# Properties predicted by machine learning for real and hypothetical materials (not simulated directly)

When monoclinic NaLi2Mg2SbO6(110) surface (C2/m, no. 12) (from the bulk band edges) is calculated with ML-HSE06, the E_vac − E_VBM is 6.49 eV. We ran ML-r2SCAN on cubic CsRbNaTlF6(210) surface (F-43m, no. 216) (from the bulk band edges) and found that its E_vac − E_VBM is 7.46 eV. We ran ML-r2SCAN+rVV10 on the (210) surface of Rb3IrSe3 (P213) (from the bulk band edges) and found that its E_vac − E_VBM is 3.46 eV. When monoclinic Sm2Si2O7(110) surface (C2/m, no. 12) (from the bulk band edges) is calculated with ML-r2SCAN (remark: 4f levels left out), the E_vac − E_VBM is 6.67 eV. We ran ML-HSE06 on the (0001) surface of Ba5Ta4O15 (P-3m1) (from the bulk band edges) and found that its E_vac − E_VBM is 5.86 eV. We ran ML-HSE06 on the (101) surface of BaCo2V2O8 (I41/acd) (from the bulk band edges) and found that its E_vac − E_VBM is 6.65 eV. We ran ML-HSE06 on tetragonal Cu16AsP15N32(110) surface (I-4, no. 82) (from the bulk band edges) and found that its E_vac − E_VBM is 6.15 eV. When triclinic MnInF3(100) surface (P-1, no. 2) (from the bulk band edges) is calculated with ML-HSE06, the E_vac − E_VBM is 4.80 eV. We ran ML-r2SCAN on the (011) surface of ZnCO3·5H2O (P-1) (from the bulk band edges) and found that its E_vac − E_VBM is 6.74 eV. When the (10-12) surface of Zn2In2O5 (P63/mmc) (from the bulk band edges) is calculated with ML-r2SCAN, the E_vac − E_VBM is 6.11 eV. When trigonal CaBe2N2(0001) surface (P-3m1, no. 164) (from the bulk band edges) is calculated with ML-r2SCAN, the E_vac − E_VBM is 4.01 eV. When triclinic KMo2SbO8(010) surface (P-1, no. 2) (from the bulk band edges) is calculated with ML-HSE06, the E_vac − E_VBM is 6.08 eV.